According to ML-HSE, BaCaTe4 in P4/nbm has a predicted direct band gap with SOC of 1.54 eV.
At the ML-r²SCAN level, MgHo2Ge2 in C2/m, no. 12 shows a R at λ = 633 nm of 47.9 %.
At the ML-r2SCAN+U+rVV10 level, Bi2Co17K6O38 in Cm, no. 8 shows a net magnetic moment μ of 0.009 Bohr magnetons per atom.
According to ML-r2SCAN+rVV10, ScAgTl2Cl6 in P2_1/c, no. 14 has a cohesive energy per atom of 3.66 eV per atom.
According to ML-r²SCAN, barium orthoborate (Ba3(BO3)2) in Pnnm, no. 58 (T = 300 K) has a frequency at which the normalised accumulated lattice thermal conductivity reaches 50% of 40.1 cm⁻¹.
According to ML-r²SCAN, Al2GeO5 in P-1, no. 2 has a predicted direct band gap deformation potential ∂Eg,dir/∂ln V of -8.20 eV.
At the ML-r²SCAN level, InHgPS in Pmn2_1, no. 31 shows a net magnetic moment μ of 0.000 Bohr magnetons per atom.
According to ML-r2SCAN shifted to the HSE06 gap, C9H4Cl3IO in P-1, no. 2 has a 589 nm absorption coefficient due to k-conserving transitions of 0.0 per μm.
At the ML-r2SCAN+rVV10 level, Sn2VO6B in P-1, no. 2 shows an energetic preference for ferromagnetism over the lowest-lying alternative ordering of -2 meV per magnetic atom.
At the ML-r²SCAN level, NbTa2GdO6 in Ama2, no. 40 shows a V/N of 12.5 Å^3/atom.
According to ML-r²SCAN, PdAg6 in I4 has a resistivity–mean free path product (ρλ) of 10.6 ×10⁻¹⁶ Ω m².
At the ML-r²SCAN level, Sc8GeAs4S3 in R-3m, no. 166 shows a Young's modulus E of 156 GPa.